Compound & Symmetry & Theory & E(lowest non-FM order) − E(FM) [meV per magnetic atom] \\
\hline
V3Te5 & C2/c, no. 15 & ML-r²SCAN+rVV10 & 12 \\